| Crystal | Symmetry | Case | Theory | Remark | Result |
|---|---|---|---|---|---|
| amorphous Si44Sc40La8Ti8 oxynitride with 31% N | - | - | ML-r²SCAN | a learned potential made the glass | estimated gap with tail states 2.5 eV |
| monolayer WSi2N4 in contact with Ga(010) | - | - | ML-r²SCAN+rVV10 | - | unrelaxed work of separation 0.3 J/m² |
| interface between a-Hf0.6Ho0.4O1.8 and InP | - | - | ML-r²SCAN with hybrid band edges | a learned potential made the glass; this method failed a lab check; 4f levels left out | electron barrier 2.6 eV |
| Zn3Ga2B2AuN2 | Cm | - | ML-r²SCAN | - | bulk modulus 115 GPa |
| Sr3Ti4V4Ag3O24 | Pc | (001) surface | ML-r²SCAN | - | surface energy 0.7 J/m² |
| amorphous Si–Ca–O–N (33.5 at.% Si, 4.1 at.% Ca, 44.9 at.% O and 17.5 at.% N) | - | - | ML-r²SCAN+rVV10 | a learned potential made the glass | formation energy -2.4 eV/atom |
| TiO2(112) (I41/amd) with a cubic ZrB12(110) overlayer | - | - | ML-r²SCAN+rVV10 | this method failed a lab check | work of separation 1.9 J/m² |
| In0.375Ga0.625As0.5625P0.4375/GaAs0.8125P0.1875 on GaAs(001) | - | - | ML-HSE06 with spin–orbit coupling | this method failed a lab check | hole barrier from the first layer into the second 0.0 eV |
| amorphous Al–Lu–O–N (24.2 at.% Al, 21.5 at.% Lu, 26.1 at.% O and 28.3 at.% N) | - | - | ML-r²SCAN+rVV10 | a learned potential made the glass | Young's modulus 147 GPa |
| calcium magnesium niobium oxide Ca6Mg5Nb4O21 | P-1, triclinic | at 300 K | ML-r²SCAN | - | isotopically pure lattice thermal conductivity 3 W/(m K) |
| Hf3Ru3GaP2 | P-62m | - | ML-r²SCAN | - | shear modulus 108 GPa |
| Ti(Tc) alloy at 550 K | - | - | ML-r²SCAN | - | free energy of segregation to grain boundaries -0.4 eV |